Approximate values: calculated results with some random noise added.

Next is the Hf impurity in Au at T = 850 K, where approximate r2SCAN puts the ΔE_seg (deepest site) at about -0.5 eV.
This section concerns Nb on Ti's site next to a vacancy of O in rutile TiO2 (P42/mnm) (remark: sensitive to the host's soft mode; Nb_Ti–v_O(+3) may not be converged), whose lowest calculated energy vs. the NN pair (charge +3, separation 4.57 Å) in approximate r2SCAN is -0.25 eV.
Question: For migration of the boron interstitial in rhombohedral lanthanum aluminium oxide (R-3c, charge state +3), what is the E_mig within the (0 0 1) plane in approximate HSE06? Answer: 1.51 eV.
For the energy barrier for three-dimensional migration of Si migration by the interstitial mechanism in BN (F-43m, zinc-blende, charge 0) (remark: At the highest saddle the closed shell isn't the lowest electronic state), approximate HSE06 yields about 6.0 eV.
Turning to F on O's site next to Ga on Zr's site in monoclinic ZrO2 (P21/c), the approximate PBE0 (2−/0) transition level above the valence band amounts to 5.08 eV.
According to approximate HSE06, the binding energy Eb for neutral defects (> 0 is attractive) for N on Se's site next to a vacancy of Se in zinc-blende ZnSe (F-43m) equals about 1.6 eV.
At the approximate r2SCAN+rVV10 level, the ideal work of separation for MgGeAs2(100) [I-42d] on a CaP(10-10) [P-62m] substrate is 0.63 J/m^2.
When a defect pair of a substitutional aluminum impurity at the yttrium site and a substitutional hafnium impurity at the yttrium site in cubic yttrium sesquioxide (Ia-3) is treated with approximate PBE0, the binding energy Eb for Al_Y^- + Hf_Y^0 ⇌ (Al_Y–Hf_Y)^- (> 0 is attractive) is 0.10 eV.
With the approximate r2SCAN functional, the unrelaxed W_sep for the interface between largely disordered Ni3Nb and HfO2, interfacial oxygen 7 nm⁻² (remark: a learned potential made the glass) works out to 3.68 J/m^2.
The table lists the approximate HSE06 E_mig within the (0 0 1) plane for migration of the chromium interstitial in rhombohedral yttrium oxide fluoride (R-3m, charge state +3, unpaired electrons: 3) (remark: r2SCAN's barrier changed by +0.56 eV from the smaller supercell to the larger, so it may not be converged in the cell's size; In r2SCAN the search met a form with two or more host atoms on other elements' sites, 2.6 eV under the path's top) as about 3.0 eV.
